The numbers that follow are not calculations or measurements: all are machine-learned estimates of what the specified method would give. Some random noise has been added.

The predicted interface segregation energy (referenced to the dopant inside the semiconductor, negative if the best interface site attracts it) for Mg at a site normally held by Si at the interface of Si(111) with an overlayer of CuAl (relaxed from COD 9017528) (remark: an idealized interface), using ML-predicted r2SCAN, is -2.4 eV.
The ML-predicted r2SCAN value of the dopant segregation energy for the Al interstitial sitting between the Rh2Si (Co2Si type) film and the Si(111) surface (remark: an idealized interface) is -3.5 eV.
The entry for Li at an interstitial site where LaZn meets SiGe(110) (remark: an idealized interface) records the ML-predicted r2SCAN interfacial segregation energy as -1.0 eV.
Entry for interstitial N at the Si(001) face beneath a layer of TiNi2Ga (remark: an idealized interface): ML-predicted r2SCAN dopant segregation energy = -1.9 eV.
